Estimates from a network trained on simulations for materials that may not exist:

[ML-r2SCAN with HSE06 band edges] RaZrO3 (radium zirconium oxide) (R-3c), potassium substituting for radium, growth conditions most conducive to defect formation (remark: further charges may be stable): energy of defect formation with the Fermi level at the gap centre = -0.6 eV
[ML-r2SCAN with HSE06 band edges] MgF2 (magnesium fluoride) (P42/mnm), fluorine monovacancy, growth conditions most conducive to defect formation (remark: further charges may be stable): energy of defect formation with the Fermi level at the gap centre = -0.7 eV
[ML-r2SCAN with HSE06 band edges] AgMg2InS4 (silver magnesium indium sulfide) (I-42m), hafnium substituting for silver, growth conditions most conducive to defect formation (remark: further charges may be stable): energy of defect formation with the Fermi level at the gap centre = 2.2 eV
[ML-r2SCAN with HSE06 band edges] Ca4Al2Si2O11 (C2), F on O's site, in the growth that favours it most (remark: further charges may be stable): energy of defect formation with the Fermi level at the gap centre = 0.3 eV
[an ML model of the study of a defect (r2SCAN, against HSE06's band edges)] GaNdO12Pb2SrTi3 (P1), aluminum substituting for titanium (remark: further charges may be stable): defect formation energy at mid-gap under the most favorable growth conditions = 0.0 eV
[ML-r2SCAN with HSE06 band edges] Cs2Rb2ZnP2 (cesium rubidium zinc phosphide) (Cm), rubidium monovacancy, growth conditions most conducive to defect formation (remark: further charges may be stable): energy of defect formation with the Fermi level at the gap centre = 0.8 eV
[an ML model of the study of a defect (r2SCAN, against HSE06's band edges)] Sr3Ga3SbSi2O14 (P321), interstitial H (remark: further charges may be stable): defect formation energy at mid-gap under the most favorable growth conditions = 0.5 eV
[an ML model of the study of a defect (r2SCAN+rVV10, against HSE06's band edges)] Bi2Se3 (C2/m), interstitial Ni (remark: further charges may be stable): defect formation energy at mid-gap under the most favorable growth conditions = 0.4 eV
[ML-r2SCAN+rVV10 with HSE06 band edges] ScNbCo2Sb2 (Pmn21), Dy on Sc's site, in the growth that favours it most (remark: further charges may be stable): energy of defect formation with the Fermi level at the gap centre = 0.2 eV
[an ML model of the study of a defect (r2SCAN+rVV10, against HSE06's band edges)] Ga7Se10 (gallium selenide) (R32), silicon substituting for gallium (remark: further charges may be stable): defect formation energy at mid-gap under the most favorable growth conditions = 0.7 eV
[ML-r2SCAN with HSE06 band edges] BaIn2O4 (barium indium oxide) (P21/c), rubidium substituting for barium, growth conditions most conducive to defect formation (remark: further charges may be stable): energy of defect formation with the Fermi level at the gap centre = 1.2 eV
[ML-r2SCAN+rVV10 with HSE06 band edges] InSe (indium selenide) (C2/m), fluorine substituting for selenium, growth conditions most conducive to defect formation (remark: further charges may be stable): energy of defect formation with the Fermi level at the gap centre = 0.8 eV
[ML-r2SCAN with HSE06 band edges] Ga7BP8 (F-43m), Cr on B's site, in the growth that favours it most (remark: further charges may be stable): energy of defect formation with the Fermi level at the gap centre = 1.2 eV
[ML-r2SCAN with HSE06 band edges] O4PSc (P2/c), phosphorus monovacancy, growth conditions most conducive to defect formation (remark: further charges may be stable): energy of defect formation with the Fermi level at the gap centre = 5.5 eV
[ML-r2SCAN with HSE06 band edges] CaCN2 (R-3m), La on Ca's site, in the growth that favours it most (remark: further charges may be stable): energy of defect formation with the Fermi level at the gap centre = 0.1 eV
[ML-r2SCAN+rVV10 with HSE06 band edges] GaSb (gallium antimonide) (F-43m), sulfur interstitial, growth conditions most conducive to defect formation (remark: further charges may be stable): energy of defect formation with the Fermi level at the gap centre = 2.2 eV
[ML-r2SCAN+rVV10 with HSE06 band edges] ordered InAs0.2P0.8 (P21), indium monovacancy, growth conditions most conducive to defect formation (remark: further charges may be stable): energy of defect formation with the Fermi level at the gap centre = 2.7 eV
[an ML model of the study of a defect (r2SCAN+rVV10, against HSE06's band edges)] K3BaSn2Br9 (P-3c1), interstitial Si (remark: further charges may be stable): defect formation energy at mid-gap under the most favorable growth conditions = 2.7 eV
[an ML model of the study of a defect (r2SCAN, against HSE06's band edges)] AsLiO3 (C2/c), thallium substituting for oxygen (remark: further charges may be stable): defect formation energy at mid-gap under the most favorable growth conditions = 2.9 eV
[ML-r2SCAN with HSE06 band edges] Y3Mg2CrS8 (yttrium magnesium chromium sulfide) (R-3m), phosphorus substituting for sulfur, growth conditions most conducive to defect formation (remark: further charges may be stable): energy of defect formation with the Fermi level at the gap centre = 2.1 eV
[ML-r2SCAN with HSE06 band edges] ordered CuBSe0.5S1.5 (C2), tin substituting for selenium, growth conditions most conducive to defect formation (remark: further charges may be stable): energy of defect formation with the Fermi level at the gap centre = 2.8 eV
[ML-r2SCAN+rVV10 with HSE06 band edges] Ba2Sr3As4 (barium strontium arsenide) (P21/c), sodium interstitial, growth conditions most conducive to defect formation (remark: further charges may be stable): energy of defect formation with the Fermi level at the gap centre = 0.7 eV
[an ML model of the study of a defect (r2SCAN+rVV10, against HSE06's band edges)] PbS (Pnma), O on S's site (remark: further charges may be stable): defect formation energy at mid-gap under the most favorable growth conditions = 0.7 eV
[an ML model of the study of a defect (r2SCAN, against HSE06's band edges)] Ag6GeO8S (I41/amd), silicon substituting for germanium (remark: further charges may be stable): defect formation energy at mid-gap under the most favorable growth conditions = 0.4 eV
[ML-r2SCAN+rVV10 with HSE06 band edges] AsP2RbZn4 (P4/mmm), palladium substituting for zinc, growth conditions most conducive to defect formation (remark: further charges may be stable): energy of defect formation with the Fermi level at the gap centre = 1.0 eV
[an ML model of the study of a defect (r2SCAN, against HSE06's band edges, with one trapped carrier's self-interaction removed)] ordered In0.25Al0.75As (P-43m), magnesium substituting for aluminum (remark: further charges may be stable): defect formation energy at mid-gap under the most favorable growth conditions = 0.1 eV
[ML-r2SCAN+rVV10 with HSE06 band edges] CoMnSe2 (cobalt manganese selenide) (P-4m2), selenium-on-cobalt antisite defect, growth conditions most conducive to defect formation (remark: further charges may be stable): energy of defect formation with the Fermi level at the gap centre = 1.7 eV
[an ML model of the study of a defect (r2SCAN+rVV10, against HSE06's band edges, with one trapped carrier's self-interaction removed)] Ba3OP3Ta (Pnma), sulfur substituting for phosphorus (remark: further charges may be stable): defect formation energy at mid-gap under the most favorable growth conditions = 0.6 eV
[an ML model of the study of a defect (r2SCAN, against HSE06's band edges)] La3BiO7 (lanthanum bismuth oxide) (Cmcm), oxygen monovacancy (remark: further charges may be stable): defect formation energy at mid-gap under the most favorable growth conditions = 0.6 eV
[an ML model of the study of a defect (r2SCAN, against HSE06's band edges)] ordered Cd0.5Zn0.5GeAs2 (I-4), sodium substituting for cadmium (remark: further charges may be stable): defect formation energy at mid-gap under the most favorable growth conditions = 1.2 eV
[ML-r2SCAN+rVV10 with HSE06 band edges] Cu2GeTe4Zn (I-4), aluminum substituting for germanium, growth conditions most conducive to defect formation (remark: further charges may be stable): energy of defect formation with the Fermi level at the gap centre = 0.0 eV
[ML-r2SCAN with HSE06 band edges] AsBePSn (I212121), copper substituting for beryllium, growth conditions most conducive to defect formation (remark: further charges may be stable): energy of defect formation with the Fermi level at the gap centre = 0.5 eV